Rough figures, taken from calculations and perturbed at random.

Entry for Te_P at the In0.5Al0.5P/In0.5Ga0.5P(001) interface (1.55·10¹⁴ at./cm²): approximate r²SCAN site-energy difference ΔE (In0.5Al0.5P interior − In0.5Ga0.5P interior) = 0.1 eV.
Our approximate r2SCAN+rVV10 with HSE06 band edges estimate of the p-type barrier height for a Fd-3m LaMg2 (100)/Pmc21 AlGaN2 (010) [wurtzite (10-10)] Schottky contact (remark: this method failed a lab check: a barrier's change between two metals on one substrate) is about 1.9 eV.
System: Sb in place of As at the interface of In0.25Ga0.75As on GaAs(001) (1.56×10¹⁴ per cm²); functional: approximate HSE; interfacial segregation energy relative to bulk GaAs: about 0.06 eV.
The short answer is that the approximate HSE06 + SOC conduction band discontinuity ΔE_c (positive if higher in Al0.5Ga0.5Sb) for a GaSb/AlGaSb (Al fraction 0.5) heterostructure, (110) orientation, at the in-plane lattice constant of GaSb is 0.6 eV.
